Machine-learning estimates, not calculations

Crystal, Space group, System, Functional, Result
wurtzite AlN, -, complex formed by a N self-interstitial and substitutional C on the N site, estimated hybrid DFT (HSE06), binding energy (positive if they attract) (C_N(-1) + N_i(0) → C_N–N_i(-1)) 0.85 eV
c-Si, -, complex formed by an interstitial Cl atom and a substitutional Pd dopant, ML-hybrid DFT (HSE06), binding energy (positive if they attract) (Pd_Si(-1) + Cl_i(+1) → Pd_Si–Cl_i(0)) 1.25 eV
anatase TiO2, I41/amd, Ge on Ti's site next to Nb on Ti's site, ML-predicted hybrid DFT (HSE06), binding energy (positive if they attract) (Fermi level at mid-gap) 0.02 eV
bixbyite In2O3, -, complex formed by substitutional Ga on the In site and substitutional Ca on the In site, ML-hybrid DFT (HSE06), binding energy (positive if they attract) (Ca_In(0) + Ga_In(0) → Ca_In–Ga_In(0)) 0.36 eV
cubic C, "Fd-3m, #227", complex formed by an interstitial N atom and a substitutional Sc dopant, surrogate hybrid DFT (HSE06), binding energy (positive if they attract) (between neutral defects) 3.22 eV
zinc-blende CdTe, "F-43m, #216", complex formed by substitutional Hf on the Cd site and substitutional Ca on the Cd site, estimated hybrid DFT (HSE06), binding energy (positive if they attract) (Ca_Cd(0) + Hf_Cd(+2) → Ca_Cd–Hf_Cd(+2)) 0.06 eV
GaSb-I, -, complex formed by an interstitial O atom and substitutional S on the Sb site, surrogate hybrid DFT (HSE06), binding energy (positive if they attract) (S_Sb(+1) + O_i(0) → S_Sb–O_i(+1)) 0.49 eV
fluorite CaF2, -, complex formed by an interstitial Mn atom and substitutional W on the Ca site, ML-estimated hybrid DFT (HSE06), binding energy (positive if they attract) (W_Ca(-1) + Mn_i(-1) → W_Ca–Mn_i(-2)) 1.57 eV
monoclinic HfO2, -, complex formed by substitutional Te on the O site and substitutional Ba on the Hf site, surrogate hybrid DFT (HSE06), binding energy (positive if they attract) (between neutral defects) 3.25 eV
cubic BN, -, complex formed by an interstitial F atom and a vacant N site, ML-hybrid DFT (HSE06), binding energy (positive if they attract) (v_N(+1) + F_i(0) → v_N–F_i(+1)) 3.96 eV
zinc-blende GaAs, -, complex formed by substitutional O on the As site and substitutional Cl on the As site, estimated hybrid DFT (HSE06), binding energy (positive if they attract) (Cl_As(+2) + O_As(-1) → Cl_As–O_As(+1)) 1.24 eV
corundum (Al2O3), -, complex formed by substitutional Ta on the Al site and substitutional Li on the Al site, ML-hybrid DFT (HSE06), binding energy (positive if they attract) (Li_Al(0) + Ta_Al(+2) → Li_Al–Ta_Al(+2)) 0.7 eV
4H-SiC, "P6_3mc, #186", complex formed by an interstitial H atom and substitutional Mg on the C site, ML-estimated hybrid DFT (HSE06), binding energy (positive if they attract) (between neutral defects) 3.13 eV
α-SnO, -, complex formed by an interstitial Fe atom and substitutional K on the Sn site, estimated hybrid DFT (HSE06), binding energy (positive if they attract) (K_Sn(-1) + Fe_i(+2) → K_Sn–Fe_i(+1)) 0.72 eV
cubic Y2O3, -, complex formed by an interstitial Be atom and substitutional Fe on the Y site, ML-predicted hybrid DFT (HSE06), binding energy (positive if they attract) (Fe_Y(+1) + Be_i(+2) → Fe_Y–Be_i(+3)) -0.03 eV
β-Si3N4, "P6_3/m, #176", complex formed by substitutional S on the N site and substitutional Cd on the Si site, estimated hybrid DFT (HSE06), binding energy (positive if they attract) (Cd_Si(-1) + S_N(+1) → Cd_Si–S_N(0)) 1.4 eV
diamond-cubic Ge, "Fd-3m, #227", complex formed by a substitutional Zn dopant and a substitutional In dopant, estimated hybrid DFT (HSE06), binding energy (positive if they attract) (In_Ge(-1) + Zn_Ge(-2) → In_Ge–Zn_Ge(-3)) -0.88 eV
ZnTe, F-43m, vacancy of Te next to interstitial Ni, surrogate hybrid DFT (HSE06), binding energy (positive if they attract) (v_Te(0) + Ni_i(0) → v_Te–Ni_i(0)) 0.69 eV
hexagonal GaN, -, complex formed by substitutional S on the N site and substitutional Cl on the N site, estimated hybrid DFT (HSE06), binding energy (positive if they attract) (Cl_N(0) + S_N(+1) → Cl_N–S_N(+1)) 0 eV
alpha-quartz SiO2, P3221, Nb on Si's site next to Sn on Si's site, ML-hybrid DFT (HSE06), binding energy (positive if they attract) (Nb_Si(0) + Sn_Si(0) → Nb_Si–Sn_Si(0)) 0.23 eV
rutile GeO2, -, complex formed by substitutional Cu on the Ge site and substitutional Cu on the Ge site, surrogate hybrid DFT (HSE06), binding energy (positive if they attract) (Cu_Ge(-1) + Cu_Ge(-1) → Cu_Ge–Cu_Ge(-2)) 0.71 eV
sinoite (Si2N2O), -, complex formed by an interstitial C atom and substitutional S on the N site, ML-estimated hybrid DFT (HSE06), binding energy (positive if they attract) (between neutral defects) 2.64 eV
HfZrO4, Pc, "La on Zr's site next to interstitial Cu, an ordered alloy", estimated hybrid DFT (HSE06), binding energy (positive if they attract) (Fermi level at the host's own trapped hole's level) -0.03 eV
CuAu-type GaInAs2, -, "complex formed by substitutional Ge on the Ga site and substitutional C on the In site, modeled as an ordered alloy", estimated hybrid DFT (HSE06), binding energy (positive if they attract) (C_In(+1) + Ge_Ga(+1) → C_In–Ge_Ga(+2)) -0.2 eV
monoclinic ZrO2, -, complex formed by substitutional Y on the Zr site and substitutional Mg on the Zr site, estimated hybrid DFT (HSE06), binding energy (positive if they attract) (between neutral defects) 0.94 eV
cuprite Cu2O, -, complex formed by an O antisite on the Cu site and substitutional Ca on the Cu site, ML-estimated hybrid DFT (HSE06), binding energy (positive if they attract) (between neutral defects) 2.38 eV
hexagonal La2O3, P-3m1, S on O's site next to interstitial Mn, ML-estimated hybrid DFT (HSE06), binding energy (positive if they attract) (S_O(+2) + Mn_i(+4) → S_O–Mn_i(+6)) -0.61 eV
periclase (MgO), -, complex formed by an interstitial N atom and an interstitial Li atom, ML-predicted hybrid DFT (HSE06), binding energy (positive if they attract) (Li_i(+1) + N_i(0) → Li_i–N_i(+1)) 0.23 eV
zinc-blende GaP, -, complex formed by a vacant P site and substitutional C on the P site, ML-hybrid DFT (HSE06), binding energy (positive if they attract) (between neutral defects) 1.87 eV
bromellite (BeO), -, complex formed by an interstitial Na atom and substitutional C on the Be site, ML-predicted hybrid DFT (HSE06), binding energy (positive if they attract) (C_Be(0) + Na_i(+1) → C_Be–Na_i(+1)) 0.74 eV
rutile SnO2, -, complex formed by substitutional C on the O site and substitutional Be on the Sn site, ML-estimated hybrid DFT (HSE06), binding energy (positive if they attract) (Be_Sn(-2) + C_O(+2) → Be_Sn–C_O(0)) 3.03 eV
zinc-blende InP, F-43m, Al on In's site next to Y on In's site, surrogate hybrid DFT (HSE06), binding energy (positive if they attract) (Al_In(0) + Y_In(0) → Al_In–Y_In(0)) 0 eV